These calculated values have been blurred a little, so none is exact

crystal  space group  system  method  remark  result
diamond cubic Si  Fd-3m  C_Si-In_Si pair  approximate HSE06  -  defect-pair binding energy for C_Si(0) + In_Si(-1) → C_Si–In_Si(-1) 0.78 eV
monoclinic ZrO2  -  oxygen interstitial beside niobium in place of one zirconium atom  approximate HSE06  Nb_Zr–O_i(-3) is lower with its parts further apart; the host may rearrange around Nb_Zr–O_i(-3)  binding energy of the -3 complex -0.17 eV
monoclinic HfO2  -  Lu_Hf-Mg_Hf pair  approximate HSE06  -  binding energy of the complex formed via Lu_Hf(-1) + Mg_Hf(-2) → Lu_Hf–Mg_Hf(-3) -0.35 eV
β-Si3N4  -  B on Si's site next to P on Si's site  approximate HSE06  -  binding energy of the complex formed via B_Si(-1) + P_Si(+1) → B_Si–P_Si(0) 0.66 eV
alpha-Al2O3  R-3c  N on O's site next to interstitial Cu  approximate HSE06  -  binding energy of the complex formed via N_O(0) + Cu_i(+2) → N_O–Cu_i(+2) 0.88 eV
4H-SiC  -  Be-on-Si substitution and a single Al atom replacing Si side by side  approximate HSE06  -  binding energy, neutral complex from neutral partners 0.77 eV